Estimated by a model fitted to DFT

Q: What does ML-HSE06 give for B on N's site next to Cl on N's site in bulk hexagonal BN?
A: The neutral-state association energy is 3.56 eV.

Q: What does ML-predicted HSE06 give for a Co interstitial paired with a Li_i interstitial in monoclinic HfO2?
A: The binding energy (positive if they attract) (Co_i(-1) + Li_i(+1) → Co_i–Li_i(0)) is 0.56 eV.

Task: estimate the ML-HSE06 result for C on the S sublattice adjacent to the Ga-on-S substitution in bulk 2H-MoS2.
Answer: binding energy evaluated at the conduction band's bottom 0.37 eV

Q: What does estimated HSE06 give for Hf substituting for Al paired with P substituting for Al at nearest-neighbour distance in α-Al2O3?
A: The binding energy at E_F = the conduction band's bottom is 2.17 eV.

Q: What does ML-predicted HSE06 give for an extra, interstitial carbon atom beside an oxygen atom occupying a carbon site in cubic diamond (C)?
A: The binding energy (positive if they attract) (O_C(-1) + C_i(0) → O_C–C_i(-1)) is 5.74 eV.

Q: What does ML-estimated HSE06 give for Se on Si's site next to interstitial vanadium (V, which isn't a vacancy) in diamond cubic Si [Fd-3m]?
A: The E_bind for Se(Si)× + vanadiumᵢ• -> (Se(Si)-vanadiumᵢ)• (> 0 is attractive) is 1.23 eV.

Task: estimate the ML-HSE06 result for B on the Ge sublattice in the first coordination shell of As at a site normally held by Ge in zinc-blende SiGe (an ordered alloy).
Answer: complex binding energy with E_F at mid-gap 0.24 eV

Q: What does ML-predicted HSE06 give for the 1NN complex of substitutional B on the Ge site with the Ge_i defect in diamond-cubic Ge [Fd-3m]?
A: The stabilization energy of the pair in B_Ge(-1) + Ge_i(0) → B_Ge–Ge_i(-1) is 0.63 eV.

Q: What does ML-estimated HSE06 give for a complex of a S_Si substitution and interstitial H in 4H-SiC?
A: The binding energy evaluated at the conduction band's bottom is 0.79 eV.

Q: What does estimated HSE06 give for Ge on Hf's site next to Li on Hf's site in HfZrO4 [Pc] (an ordered alloy)?
A: The fixed-charge binding energy for Ge_Hf(0) + Li_Hf(-1) → Ge_Hf–Li_Hf(-1) is 0.82 eV.

Q: What does surrogate HSE06 give for fluorine on the oxygen site paired with yttrium substituting for gallium in crystalline InGaZnO4, with Ga and Zn ordered in rows?
A: The binding energy (positive if they attract) (F_O(+1) + Y_Ga(0) → F_O–Y_Ga(+1)) is 0.25 eV.

Q: What does ML-predicted HSE06 give for a complex of Ca at a Ga site and Hf in place of one Ga atom in cubic GaP?
A: The binding energy associated with Ca_Ga(-1) + Hf_Ga(+1) → Ca_Ga–Hf_Ga(0) is 0.37 eV.

Task: estimate the surrogate HSE06 result for a nearest-neighbor pair of an extra, interstitial nickel atom and an extra, interstitial carbon atom in zinc-blende BAs.
Answer: binding energy (positive if they attract) (Fermi level at mid-gap) 0.61 eV

Q: What does ML-HSE06 give for a Ba atom occupying a Si site paired with Nb on the Si site in ZrSiO4 [I41/amd]?
A: The binding energy (positive if they attract) (Ba_Si(-1) + Nb_Si(+1) → Ba_Si–Nb_Si(0)) is 0.65 eV.

Q: What does estimated HSE06 give for a complex of iron at a hafnium site and a sodium interstitial in hafnon, HfSiO4?
A: The binding energy (positive if they attract) (between neutral defects) is 6.3 eV.

Task: estimate the ML-HSE06 result for an extra Sn atom between lattice sites and an interstitial Mn atom on neighbouring sites in alpha-SnO.
Answer: binding energy at E_F = the conduction band's bottom 0.85 eV

Q: What does ML-estimated HSE06 give for a Be atom at an interstitial site next to an extra, interstitial H atom in orthorhombic Si2N2O?
A: The binding energy in the neutral charge state is 2.28 eV.

Q: What does ML-predicted HSE06 give for the 1NN complex of an interstitial Fe atom with one Y atom in place of a host Si atom in alpha-quartz SiO2 [P3221]?
A: The complex binding energy for total charge +1 is 2.59 eV.

Q: What does surrogate HSE06 give for lithium replacing an yttrium atom next to nitrogen on the oxygen site in bixbyite Y2O3?
A: The complex binding energy, Li_Y(-2) + N_O(+2) → Li_Y–N_O(0) is 2.37 eV.

Task: estimate the estimated HSE06 result for the complex formed by a F-for-O substitution and a vanadium interstitial defect in rutile germanium(IV) oxide [P4₂/mnm, #136].
Answer: E_b (positive means attraction) for neutral pair from neutral constituents 0.53 eV

Task: estimate the ML-estimated HSE06 result for Li on Zn's site next to interstitial Cl in wurtzite ZnO [P63mc].
Answer: neutral complex dissociation energy 3.54 eV

Task: estimate the ML-HSE06 result for the nearest-neighbour configuration of the Si-on-Cu substitution and C occupying one O site in Cu2O [Pn-3m].
Answer: neutral-state association energy 2.15 eV

Q: What does estimated HSE06 give for S in place of one N atom next to a vacant N site in wurtzite GaN?
A: The binding energy for all-neutral constituents is 1.04 eV.

Task: estimate the ML-predicted HSE06 result for interstitial N beside an Al_La substitution in hexagonal La2O3.
Answer: binding energy when E_F lies at mid-gap 0.46 eV

Q: What does ML-HSE06 give for the C_S-Sr_W complex in bulk 2H-WS2?
A: The fixed-charge binding energy for C_S(0) + Sr_W(-1) → C_S–Sr_W(-1) is 1.03 eV.

Q: What does estimated HSE06 give for a Ga vacancy beside a Se atom occupying an As site in zinc-blende GaAs?
A: The binding energy (positive if they attract) (Se_As(+1) + v_Ga(-3) → Se_As–v_Ga(-2)) is 1.41 eV.

Task: estimate the ML-HSE06 result for a single C atom replacing Al paired with Sn occupying one Al site at nearest-neighbour distance in wurtzite AlN.
Answer: binding energy (positive if they attract) (C_Al(-3) + Sn_Al(-1) → C_Al–Sn_Al(-4)) 1.32 eV

Task: estimate the surrogate HSE06 result for a complex of a Si_Te substitution and a V_Te vacancy in zinc-blende CdTe.
Answer: binding energy for Si_Te(-2) + v_Te(+2) → Si_Te–v_Te(0) 1.08 eV

Q: What does ML-predicted HSE06 give for the first-neighbour pair formed by Ca substituting for Zr and one Cl atom in an interstitial position in monoclinic ZrO2 [P21/c]?
A: The charge-neutral pair binding energy is 2.06 eV.

Task: estimate the surrogate HSE06 result for a H atom at an interstitial site beside Se replacing an As atom in CuAu-type InGaAs2 (an ordered alloy).
Answer: binding energy when E_F lies at mid-gap -0.35 eV

Q: What does ML-estimated HSE06 give for the Mg_W-O_i pair in 2H-WSe2?
A: The binding energy evaluated at the conduction band's bottom is -0.1 eV.

Task: estimate the estimated HSE06 result for the Li_i-Li_i pair in β-Ga2O3.
Answer: pair binding energy (Li_i(+1) + Li_i(+1) → Li_i–Li_i(+2)) -0.19 eV